BaAl4Si2HgO12 (space group P1), at 300 K | ML-r²SCAN | median speed (heat carriers): 2.2 km/s
ZnB4O7 (space group C2/c), at 300 K | ML-r²SCAN | median speed (heat carriers): 4.6 km/s
Cs3SbTe3 (space group P213), at 300 K | ML-r2SCAN+rVV10 | median speed (heat carriers): 1.00 km/s
Se2SiSr2Te2 (space group No. 11), 300 K | ML-r2SCAN+rVV10 | median speed (heat carriers): 1.6 km/s